Compound	Symmetry	Case	Method	Remark	Result
Sc5Fe2Te5Pd3S3	Cmcm	-	ML-r2SCAN	-	heat of formation -1.17 eV atom⁻¹
KDyO2	R-3m	Zr on Dy's site	ML-HSE06	further charges may be stable; 4f levels left out	(+/0) CTL above the VBM 4.99 eV